Machine-learning estimates, not calculations

ML-predicted HSE06 gives Ba on Hf's site next to interstitial O in monoclinic HfO2 a charge-neutral pair binding energy of 1.6 eV.
ML-predicted HSE06 gives substitutional C on the O site immediately neighbouring I substituting for O in quartz (SiO2) [P3221] (remark: shallow levels aren't counted) a E(0/-1) − E_VBM of 4.68 eV.
ML-estimated r2SCAN gives In atom at an interstitial site, q = +3 in SiC (4H) a migration barrier of 2.08 eV.
ML-predicted HSE06 predicts that the Cl_O-Li_Al pair in α-Al2O3 (remark: shallow levels aren't counted) has a thermodynamic charge transition level (+2/+1) from the valence band of 0.52 eV.
estimated HSE06 predicts that Ru substituting for Ge next to Sb at a Ge site in germanium has a binding energy (positive if they attract) (Ru_Ge(+1) + Sb_Ge(+1) → Ru_Ge–Sb_Ge(+2)) of -0.09 eV.
ML-HSE06 predicts that the Li_Zr-Li_i complex in monoclinic ZrO2 [P21/c] has a pair binding energy at total charge -2 of 1.67 eV.
ML-predicted HSE06 predicts that Hf on Al's site next to P on N's site in wurtzite AlN (remark: shallow levels aren't counted) has a position of the +2/+1 level above the VBM of 0.41 eV.
surrogate HSE06 predicts that magnesium substituting for silicon paired with a carbon interstitial in diamond cubic Si [Fd-3m] (remark: shallow levels aren't counted) has a thermodynamic charge transition level (+1/0) from the valence band of 0.31 eV.
surrogate HSE06 predicts that a nearest-neighbor pair of a N_i interstitial and Sb in place of one Sc atom in cubic Sc2O3 has a fixed-charge binding energy for Sb_Sc(+2) + N_i(+2) → Sb_Sc–N_i(+4) of -0.96 eV.
ML-HSE06 gives a single C interstitial with an extra Zn atom between lattice sites as its nearest neighbour in wurtzite ZnO [P63mc] a binding energy (positive if they attract) (C_i(+2) + Zn_i(+2) → C_i–Zn_i(+4)) of -1.61 eV.
estimated HSE06 predicts that the Ge-on-Ga substitution next to the O_As substitutional defect in zinc-blende GaAs has a binding energy with pair and constituents neutral of 1.45 eV.
surrogate r2SCAN gives interstitially diffusing Sn [0] in Ga2O3 (β-phase) a hopping barrier for long-range diffusion of 0.53 eV.
surrogate HSE06 predicts that the Sn_Si-V_N pair in beta-Si3N4 has a binding energy of the pair in charge state +3 of 0.86 eV.
estimated r2SCAN gives the B_Y-V_Y pair [-3] in Y2O3 (bixbyite) a rate-limiting migration barrier of 2.37 eV.
estimated HSE06 predicts that N at an interstitial site immediately neighbouring substitutional N on the O site in wurtzite BeO [P63mc] has a defect-pair binding energy for N_O(0) + N_i(+1) → N_O–N_i(+1) of 2.94 eV.
ML-predicted r2SCAN gives interstitial Si atoms carrying total charge +4 in BAs [F-43m] (zinc-blende) an activation energy for migration of 2.28 eV.